| Formula | Symmetry | System | Method | Remark | Result |
|---|---|---|---|---|---|
| Nb2Se on SiGe(001) | - | - | ML-r2SCAN with HSE06 band edges | this method failed a lab check | n-type barrier height 0.7 eV |
| BaCoWO6 | C2 | - | ML-r2SCAN+U | - | E_f -2.2 eV per atom |
| Ti3Mg2In | Cmmm | - | ML-r2SCAN+rVV10 | - | predicted bandgap energy 0.0 eV |
| amorphous In0.6Tm0.4O1.5 on GaN | - | - | ML-r2SCAN with hybrid band edges | a learned potential made the glass; this method failed a lab check; 4f levels left out | conduction-edge offset (insulator minus the semiconductor) -0.8 eV |
| MoP(10-10) contact to Y3TaO7(010), fit 2 | - | - | ML-r2SCAN+rVV10 with HSE06 band edges | this method failed a lab check | n-type barrier height 2.1 eV |
| InAs | P63mc | Mg on In's site | ML-HSE | further charges may be stable | ε(−/0) − E_v 0.0 eV |
| BaAu2SnTe4 | C2221 | - | ML-r²SCAN | - | clamped-ion permittivity ε_∞ computed with the r2SCAN functional 10 |
| GaP(100)–TaRu interface | - | - | ML-r²SCAN | - | energy per unit interface area 0.6 J m-2 |
| MoP2(010) contact to BiGaO3(010) | - | - | ML-r2SCAN+rVV10 with HSE06 band edges | this method failed a lab check | n-type barrier height 1.9 eV |
| glassy Si24.4Y15.6O36N24 | - | - | ML-r²SCAN | a learned potential made the glass | formation energy per atom -2.5 eV per atom |
| NaLiB2C2 | I4mm | - | ML-r²SCAN | - | shear modulus of elasticity 104 GPa |
| Na2CuCl4 | P1 | - | ML-r2SCAN+rVV10 | - | effective mass of holes 8 mₑ |